A fitted model's guesses for possibly hypothetical materials

Formula; Method; Remark; Schottky barrier Φ_n [eV]
YGe(001) contact to GaPO4(0001); ML-r2SCAN+rVV10 with HSE06 band edges; this method failed a lab check; 1.70
HfH2(101) contact to Na2O(110); ML-r2SCAN+rVV10 with HSE06 band edges; this method failed a lab check; 0.05
Co2Si(101) contact to Si2N2O(100); ML-r2SCAN+rVV10 with HSE06 band edges; this method failed a lab check; 4.15
YSi(001) contact to TlBr(110); ML-r2SCAN+rVV10 with HSE06 band edges; this method failed a lab check; -0.28
P6/mmm LaCu2(0001) on Fd-3m ZnAl2O4(111); ML-r2SCAN+rVV10 with HSE06 band edges; this method failed a lab check; 1.59
Pm-3m Ni3Ge(100) on Fm-3m CsF(110); ML-r2SCAN+rVV10 with HSE06 band edges; this method failed a lab check; 2.67
Ir4Si5(100) contact to Be2C(111); ML-r2SCAN+rVV10 with HSE06 band edges; this method failed a lab check; 1.26
C2/c Pd5B2(201) on I4/mmm Ba2ZrS4(001); ML-r2SCAN+rVV10 with HSE06 band edges; this method failed a lab check; -0.41